All results below come from a machine-learned surrogate that estimates what the named method would give; none is a calculation or measurement. Some random noise has been added.

Result for LaScO3(100) (orthorhombic perovskite structure) coated with Rh(001), with 2/3 ML of O at the boundary (remark: not checked against measurements), ML-DFT (r2SCAN) level, relaxed work of separation: about 1.31 J m-2.
System: Ru(0001) on HfO2(111) (baddeleyite structure) with 8.2 C atoms per square nanometre trapped beneath the film (remark: this method failed a lab check: a work of adhesion's change between two substrates); functional: ML-r²SCAN+rVV10; separation energy per unit area (after relaxation, impurity kept on the side that minimizes the energy): 1.58 J m-2.
Within ML-r²SCAN+rVV10, the work of separation after relaxation for a layer of Nb(110) on a substrate of Ti2N(111) (anti-rutile structure) with 10.1 atoms of H per square nanometre sandwiched between them (remark: this method has passed no lab check, and failed one on pairs that react) comes to about 3.0 J m-2.
Our ML-r²SCAN+rVV10 estimate of the impurity-modified work of separation for the interface between CuZn(110) and Zr-terminated Zr2SnC(0001) (211 MAX structure) containing B at an areal density of 4.1 nm^-2 (remark: this method has passed no lab check, and failed one on pairs that react) is 4.2 J m-2.
Going by ML-r²SCAN+rVV10, the interfacial work of separation (both surfaces relaxed, impurity retained by the one that binds it more strongly) for Zn(0001) on V-terminated V3Si(111) (A15 structure) with 1/4 ML of O trapped beneath the film (remark: this method has passed no lab check, and failed one on pairs that react) should be 1.3 J m-2.
We report the ML-DFT (r2SCAN) film-substrate work of separation (including relaxation, with the impurity remaining on the surface where it is more stable) for an overlayer of TiN(001) on CoSi(110) (FeSi structure) with O at a coverage of 0.42 ML at the buried interface (remark: not checked against measurements) as 1.1 J m-2.
For Ir(001) on Bi2O3(010) (bismite structure) with H at a coverage of 1/4 ML where the two meet (remark: not checked against measurements), the work of separation after relaxation expected from ML-DFT (r2SCAN) is 0.6 J m-2.
Checked the ML-r²SCAN+rVV10 relaxed separation work for a film of Nb(110) on Ti-terminated Ti2AlN(0001) (211 MAX structure) with H at a coverage of 1/2 ML at the interface (remark: this method has passed no lab check, and failed one on pairs that react) and got 3.95 J m-2.
ML-r²SCAN+rVV10 predicts the relaxed work of separation for Ta(110) bonded to Al2O3(11-20) (corundum structure) with 12.6 atoms of O per square nanometre in between (remark: this method failed a lab check: a work of adhesion's change between two substrates) to be 2.26 J m-2.
The short answer is that the ML-r²SCAN+rVV10 relaxed work of separation for Sn(100) bonded to ZrO2(001) (tetragonal zirconia structure) with 5.6e14 B atoms per square centimetre in between (remark: this method failed a lab check: a work of adhesion's change between two substrates) is 0.55 J m-2.
The table lists the ML-r²SCAN+rVV10 work of separation (relaxed separated slabs minus the joined interface, per unit area, with the impurity on its preferred side) for PtCoO2(01-12) (delafossite structure) coated with Al3Sc(111), with 4.1e14 atoms/cm² of B at the boundary (remark: this method has passed no lab check, and failed one on pairs that react) as 2.57 J m-2.
Next is W(110) bonded to NbN(110) (rock salt structure) with B at an areal density of 9.7 nm^-2 in between (remark: this method has passed no lab check, and failed one on pairs that react), where ML-r²SCAN+rVV10 puts the relaxed interfacial work of separation at about 4.6 J m-2.
Entry for Au(111)/TiSi2(111) (C49 structure) with N impurities at 6.8e14 cm⁻² between film and substrate (remark: this method has passed no lab check, and failed one on pairs that react): ML-r²SCAN+rVV10 work of separation = about 1.2 J m-2.
For Cr(110) in contact with NbN(001) (rock salt structure) across an interface containing an amount of Mn equivalent to 0.10 ML (remark: this method has passed no lab check, and failed one on pairs that react), the ML-r²SCAN+rVV10 relaxed separation work (lower of the values for leaving the impurity on the film or on the substrate) is about 2.72 J m-2.
